Surrogate-model predictions

Calculations on a film of P4₂/nmc HfO₂(100) on P4₂/nmc ZrO₂(100) with ML-r²SCAN+rVV10 yield a work of separation of 3.61 J/m².

With ML-r²SCAN+rVV10, we obtain for P-6m2 NbN(10-10) on Pm-3m TmIn3(100) a work of separation of 2.01 J/m².

Calculations on a film of Pm-3m Ti₃InN(110) on P2₁/m HfS₃(001) with ML-r²SCAN+rVV10 (remark: this method failed a lab check: work of separation) yield a work of separation of 3.75 J/m².

Calculations on Mo₂N(101) covered by TiAl(101) with ML-r²SCAN+rVV10 (remark: this method has passed no lab check, and failed one on pairs that react) yield a work of separation of 4.21 J/m².

With ML-r²SCAN+rVV10, we obtain for a film of Cmcm TiSi₂(001) on P4/mbm Nb₃B₂(100) a work of separation of 3.9 J/m².

Calculations on a film of P6₃/mmc Dy(0001) on Cmcm YGe(010) with ML-r²SCAN+rVV10 yield a work of separation of 2.28 J/m².

With ML-r²SCAN+rVV10, we obtain for a film of Pnnm Zr₂Se(010) on P6₃/mmc Ru(0001) a work of separation of 3.83 J/m².

With ML-r²SCAN+rVV10, we obtain for a film of P6₃/mmc Os(0001) on Pnma Ru₂Si(100) a work of separation of 5.29 J/m².

With ML-r²SCAN+rVV10, we obtain for a film of F-43m SiC(100) on I4/mmm Sr₄P₂O(001) a work of separation of 2.05 J/m².

Calculations on a film of C2/m CuAl(11-2) on Pm-3m FeNi₃(110) with ML-r²SCAN+rVV10 yield a work of separation of 4.1 J/m².

Calculations on a film of I4₁md NbP(001) on Fm-3m AgBr(100) with ML-r²SCAN+rVV10 (remark: this method failed a lab check: work of separation) yield a work of separation of 2.01 J/m².

Calculations on Zr(0001) on Hf-ended SrHfO3(010) (orthorhombic perovskite structure) with ML-r²SCAN+rVV10 (remark: this method failed a lab check: a work of adhesion's change between two substrates) yield a work of separation of 2 J/m².

With ML-r²SCAN+rVV10, we obtain for a film of Fm-3m Ir(111) on Pnnm CuSe₂(010) a work of separation of 2.19 J/m².

With ML-r²SCAN+rVV10, we obtain for P21/m Ir4Si5(001) on P4/mmm TlAlF4(001) (remark: this method failed a lab check: work of separation) a work of separation of 0.42 J/m².

With ML-r²SCAN+rVV10, we obtain for a film of Pnma Ca₂Si(011) on Cc Cu₂GeS₃(010) a work of separation of 1.73 J/m².

Calculations on P63/mmc Be(0001) on Fm-3m PbSe(110) with ML-r²SCAN+rVV10 (remark: this method failed a lab check: work of separation) yield a work of separation of 0.8 J/m².

With ML-r²SCAN+rVV10, we obtain for a film of R-3m LiPb(10-11) on P6₃/m Nb₃Se₄(10-10) a work of separation of 1.33 J/m².

With ML-r²SCAN+rVV10, we obtain for P6/mmm YCu5(0001) on I4/mmm Ca2ZnN2(001) (remark: this method failed a lab check: work of separation) a work of separation of 1.33 J/m².

Calculations on a film of I4₁/amd Sn(100) on P6₃mc CdSe(0001)A with ML-r²SCAN+rVV10 (remark: this method failed a lab check: work of separation) yield a work of separation of 0.89 J/m².

With ML-r²SCAN+rVV10, we obtain for a film of I4/mcm Ir₃Si(101) on Im-3m Ta(110) a work of separation of 6.11 J/m².

Calculations on a film of R-3m KSmS₂(0001) on I222 Ag₂BaSnS₄(010) with ML-r²SCAN+rVV10 yield a work of separation of 0.3 J/m².

Calculations on a film of Pmn2₁ WTe₂(001) on P6₃/mmc Co(10-10) with ML-r²SCAN+rVV10 yield a work of separation of 1.13 J/m².

With ML-r²SCAN+rVV10, we obtain for a film of P6₃/mmc Ru(0001) on P-31m InSiTe₃(0001) (remark: this method failed a lab check: work of separation) a work of separation of 1.83 J/m².

With ML-r²SCAN+rVV10, we obtain for P63mc CdS(11-20) on Aea2 Si2CN4(100) a work of separation of 0.74 J/m².

Calculations on Pnma TiSi(110) on Fm-3m LiCl(100) with ML-r²SCAN+rVV10 (remark: this method failed a lab check: work of separation) yield a work of separation of 0.39 J/m².

Calculations on Fm-3m Co2FeAl(110) on I-42d ZnSiAs2(110) with ML-r²SCAN+rVV10 (remark: this method failed a lab check: work of separation) yield a work of separation of 2.38 J/m².

With ML-r²SCAN+rVV10, we obtain for a film of R-3m Bi(01-12) on P4/mmm SrNb₄O₆(001) a work of separation of 0.84 J/m².

Calculations on a film of Pm-3m YPt₃(110) on I-43m Li₃NbO₄(110) with ML-r²SCAN+rVV10 (remark: this method failed a lab check: work of separation) yield a work of separation of 1.26 J/m².

With ML-r²SCAN+rVV10, we obtain for a film of P-31c Ti₃O(10-10) on P-3m1 ZrTe₂(0001) a work of separation of 1.84 J/m².

With ML-r²SCAN+rVV10, we obtain for a film of Pm-3m PrHg(100) on I4/mcm Cr₅B₃(001) a work of separation of 4 J/m².

Calculations on a film of P6/mmm ScB₂(10-11) on Im-3m Ta(111) with ML-r²SCAN+rVV10 yield a work of separation of 3.55 J/m².

With ML-r²SCAN+rVV10, we obtain for a film of P-6m2 LiPd(0001) on Pm-3m TaIr₃(111) a work of separation of 3.87 J/m².